These calculated values have been blurred a little, so none is exact

Q: What does approximate HSE06 hybrid DFT give for Mg_Hf–Sr_Hf in m-HfO2 (remark: the host may rearrange around Mg_Hf–Sr_Hf(-2))?
A: The pair binding energy (Mg_Hf^{×} + Sr_Hf′′ -> (Mg_Hf-Sr_Hf)′′, > 0 is attractive) is 1.5 eV.

Task: estimate the approximate HSE06 hybrid DFT result for Mg on Al's site next to Mg on Al's site in θ-Al2O3 [C2/m].
Answer: (1-/2-) level relative to the valence band maximum 1.24 eV

Q: What does approximate r2SCAN meta-GGA give for W_i migration in bixbyite In2O3 (6+ charge state) (remark: r2SCAN's barrier changed by -1.14 eV from the smaller supercell to the larger, so it may not be converged in the cell's size; In r2SCAN a form with the displaced host atom further from the guest, or the host further rearranged, lies up to 1.2 eV below the lowest compact form)?
A: The three-dimensional migration energy is 1.9 eV.

Q: What does approximate HSE06 hybrid DFT give for a vacancy of O next to a vacancy of Zr in HfZrO4 [Pc] (an ordered alloy) (remark: the host may rearrange around v_O–v_Zr(+2); a lower state of v_O–v_Zr(+2) may be missing; the host may rearrange around v_O–v_Zr(+1))?
A: The (2+/1+) level relative to the valence band maximum is 1.24 eV.

Task: estimate the approximate HSE06 hybrid DFT result for Cd_Ga–N_P in zinc-blende GaP [F-43m, #216].
Answer: pair binding energy (Cd_Ga′ + N_P^{×} -> (Cd_Ga-N_P)′, > 0 is attractive) 0.46 eV

Task: estimate the approximate HSE06 hybrid DFT result for Ge on Si's site next to Te on Si's site in diamond cubic Si [Fd-3m].
Answer: (1+/0) level relative to the valence band maximum 0.68 eV

Q: What does approximate HSE06 hybrid DFT give for F on O's site next to Mg on Al's site in rhombohedral LaAlO3 [R-3c]?
A: The pair binding energy (neutral defects, > 0 is attractive) is 5.74 eV.

Task: estimate the approximate HSE06 hybrid DFT result for C_As–Te_As in ZB GaAs.
Answer: pair binding energy (C_As′ + Te_As^{•} -> (C_As-Te_As)^{×}, > 0 is attractive) 0.1 eV

Q: What does approximate HSE06 hybrid DFT give for Ti_Al–Y_Al in wurtzite AlN [P6_3mc, #186]?
A: The (1+/0) level relative to the valence band maximum is 3.69 eV.

Q: What does approximate HSE06 hybrid DFT give for Al_Si–N_O in quartz (SiO2) [P3_221, #154]?
A: The pair binding energy (Al_Si^{×} + N_O^{×} -> (Al_Si-N_O)^{×}, > 0 is attractive) is 1.63 eV.

Q: What does approximate r2SCAN meta-GGA give for Ru migration by the interstitial mechanism in ZrO2 [P21/c] (monoclinic, charge +1, unpaired electrons: 1)?
A: The E_mig within the (1 0 0) plane is 3.09 eV.

Q: What does approximate HSE06 hybrid DFT give for Pd_i migration in β-Ga2O3 (neutral charge state)?
A: The migration energy (E_m) parallel to [0 1 0] is 0.31 eV.

Task: estimate the approximate HSE06 hybrid DFT result for v_N–v_Si in sinoite (Si2N2O) (remark: v_N–v_Si(-2) can rearrange into a lower defect; v_N–v_Si(-3) can rearrange into a lower defect; v_N–v_Si(-3) may not be converged; v_N–v_Si can rearrange into a lower defect).
Answer: (2-/3-) level relative to the valence band maximum 4.34 eV

Q: What does approximate HSE06 hybrid DFT give for Re_W–H_i in 2H-WSe2?
A: The (1+/0) level relative to the valence band maximum is 0.79 eV.

Q: What does approximate r2SCAN meta-GGA give for Fe_i migration in bulk 2H-WS2 (1+ charge state, unpaired electrons: 3)?
A: The E_mig within the (0 0 1) plane is 0.32 eV.

Task: estimate the approximate HSE06 hybrid DFT result for Ni migration by the interstitial mechanism in SrTiO3 [I4/mcm] (tetragonal, charge +2) (remark: At the highest saddle the closed shell isn't the lowest electronic state; If the spin changes on the way, to 2 unpaired electrons, the barrier in r2SCAN could be as low as 1.77 eV; If the spin changes on the way, to 2 unpaired electrons, the barrier in HSE06 could be as low as 1.78 eV).
Answer: three-dimensional migration energy 2.74 eV

Q: What does approximate HSE06 hybrid DFT give for Mg_C–C_i in C [Fd-3m, #227] (remark: Mg_C–C_i(0) has rearranged away from the named sites)?
A: The pair binding energy (neutral defects, > 0 is attractive) is 5.22 eV.

Q: What does approximate HSE06 hybrid DFT give for Sc_Ga–Ga_i in wurtzite GaN (remark: the host may rearrange around Sc_Ga–Ga_i(-1))?
A: The pair binding energy (Sc_Ga^{×} + Ga_i^{•} + 2 e⁻ -> (Sc_Ga-Ga_i)′, > 0 is attractive) is 0.72 eV.

Q: What does approximate HSE06 hybrid DFT give for Ga_Sn–Sb_Sn in rutile SnO2 [P4_2/mnm, #136]?
A: The pair binding energy (Ga_Sn^{×} + Sb_Sn^{•} -> (Ga_Sn-Sb_Sn)^{•}, > 0 is attractive) is 0.37 eV.

Task: estimate the approximate HSE06 hybrid DFT result for O_C–Sc_Si in 4H-SiC.
Answer: (0/1-) level relative to the valence band maximum 2.73 eV

Task: estimate the approximate HSE06 hybrid DFT result for S migration by the interstitial mechanism in BN [P63/mmc] (hexagonal, charge 0).
Answer: E_mig within the (0 0 1) plane 0.58 eV

Task: estimate the approximate HSE06 hybrid DFT result for Cu_Zn–S_O in zincite (ZnO) (remark: Cu_Zn–S_O(+4) may not be converged; Cu_Zn–S_O can rearrange into a lower defect; the host may rearrange around S_O(+2)).
Answer: pair binding energy (Cu_Zn^{•} + S_O^{••} + h⁺ -> (Cu_Zn-S_O)^{••••}, > 0 is attractive) 1.27 eV

Q: What does approximate HSE06 hybrid DFT give for F_i in InGaZnO4 [P2/m, #10] (modeled as an ordered alloy) (remark: F_i(+1) can rearrange into a lower defect; F_i can rearrange into a lower defect)?
A: The (2+/1+) level relative to the valence band maximum is 0.09 eV.

Q: What does approximate HSE06 hybrid DFT give for Ag migration by the interstitial mechanism in HfSiO4 [I41/amd] (zircon-type, charge 0, unpaired electrons: 1)?
A: The migration energy (E_m) parallel to [0 0 1] is 0.34 eV.

Task: estimate the approximate HSE06 hybrid DFT result for In_Sn–N_O in alpha-SnO [P4/nmm, #129].
Answer: pair binding energy (In_Sn′ + N_O′ -> (In_Sn-N_O)′′, > 0 is attractive) -0.58 eV

Task: estimate the approximate r2SCAN meta-GGA result for As_i migration in fluorite-type CaF2 (1- charge state).
Answer: E_mig within the (1 1 1) plane 0.58 eV

Q: What does approximate HSE06 hybrid DFT give for Mg on In's site next to a vacancy of P in zinc-blende InP [F-43m] (remark: at or just beyond a band edge in HSE06)?
A: The (0/1-) level relative to the valence band maximum is 0.97 eV.

Task: estimate the approximate r2SCAN meta-GGA result for N_i migration in bcc W.
Answer: three-dimensional migration energy 0.82 eV

Q: What does approximate r2SCAN meta-GGA give for Zn_i migration in hexagonal La2O3 (2+ charge state) (remark: The lowest form's or the saddle's largest moves, in the smaller cell and then in HSE06, add up to over 0.8 Å, so HSE06's value is less sure)?
A: The E_mig within the (0 0 1) plane is 0.06 eV.

Task: estimate the approximate HSE06 hybrid DFT result for Hf_Y in bixbyite Y2O3.
Answer: (0/1-) level relative to the valence band maximum 5.39 eV

Task: estimate the approximate HSE06 hybrid DFT result for diffusion of the Ni_Zn-v_Zn complex in zinc-blende ZnS (2- charge state, unpaired electrons: 2).
Answer: three-dimensional migration energy 1.08 eV

Task: estimate the approximate HSE06 hybrid DFT result for H_i migration in zinc-blende ZnSe (1- charge state).
Answer: three-dimensional migration energy 0.99 eV